Approximate values from a learned model for real and hypothetical materials.

ML-r2SCAN meta-GGA run on ScIn3 on GaSb(110) finished: energy per unit interface area = 0.40 J/m2
ML-r2SCAN+U+rVV10 and HSE06 run on KNa3Mn2Br2Cl6 [C2/c] finished: ion-clamped dielectric constant = 2.74
ML-r2SCAN meta-GGA run on Pd₂Pt₃Te₂ [#72], (001) face finished: E_vac − E_F = 4.48 eV
ML-r2SCAN meta-GGA run on Al₁₁Zn₂Ga₄Si₂Ni₈ [#6] finished: ΔE_f = -0.39 eV/atom
ML-r2SCAN meta-GGA run on CaCdO₂ [#166] (remark: without LO-TO splitting) finished: ω_max(Γ) = 475 cm^-1
ML-r2SCAN, quasi-harmonic to first order run on ZrNb₅O₄ [#164] finished: r2SCAN-calculated average linear thermal expansivity at T = 300 K = 6.4 ppm/K
ML-DFT (PBEsol) run on Al₉Zn₂Si [#8] finished: K_0 = 88 GPa
ML-r2SCAN meta-GGA run on CaHf₃O₈ [#8], (010) face finished: surface formation energy = 1.33 J/m2
ML-HSE06 hybrid DFT run on RbBr2O [Pnma] finished: estimated VBM–CBM gap = 2.93 eV
ML-r2SCAN meta-GGA run on Rb₃Ag [#12] finished: ΔE_f = 0.05 eV/atom
an ML model of the study of adsorption in HSE06 (starting from r2SCAN's structures) run on AgMg₄CrF₁₂ [#18], (310) face finished: HSE06 adsorption energy of CO = -1.07 eV
ML-r2SCAN meta-GGA run on ordered Mg₀.₅Hg₀.₂₅Zn₀.₂₅S [#121], V_Hg⁰ center, mercury chemical potential at its upper limit finished: defect formation enthalpy ΔH_f = 3.37 eV
ML-r2SCAN meta-GGA run on TiRe on GaN(10-10) finished: energy per unit interface area = 0.98 J/m2
ML-r2SCAN meta-GGA run on Sr₈Mg₂Zn [#12] finished: Drude plasma frequency = 2.06 eV
ML-r2SCAN with HSE06 band edges run on InO₂H [#58], Br_O center (remark: further charges may be stable) finished: donor level (0/+) above E_v = 3.65 eV
ML-r2SCAN meta-GGA run on film of CrGe on CdS (10-10) finished: energy per unit interface area = 1.25 J/m2
ML-DD-r2SCANH with spin-orbit coupling run on AlSi₂Se [#160] finished: estimated VBM–CBM gap = 1.57 eV
ML-r2SCAN meta-GGA run on CuTl [#221], (110) face finished: E_vac − E_F = 3.97 eV
ML-r2SCAN meta-GGA run on gadolinium niobate [#141] finished: static dielectric constant ε_0 = 11.8
ML-HSE06 + spin-orbit coupling run on junction between Al₀.₆₈₇₅Ga₀.₃₁₂₅As₀.₃₇₅Sb₀.₆₂₅ and InSb₀.₅₆₂₅P₀.₄₃₇₅ (substrate: InP(001)) (remark: this method failed a lab check) finished: VBO (Al₀.₆₈₇₅Ga₀.₃₁₂₅As₀.₃₇₅Sb₀.₆₂₅ relative to InP₀.₄₃₇₅Sb₀.₅₆₂₅) = -0.36 eV
ML-r2SCAN+rVV10 run on C₂₀H₂₄N₄O₈ [#2] finished: ΔE_f = -0.36 eV/atom
ML-r2SCAN meta-GGA run on Zr₂PdGa₃ [#8], (010) face finished: surface formation energy = 1.70 J/m2
ML-r2SCAN meta-GGA run on BiZrO2P [Pnma] finished: conduction-band effective mass = 0.37 mₑ
ML-DFT (PBEsol) run on magnesium dititanate [#63], (110) face finished: valence band maximum below the vacuum level = 6.85 eV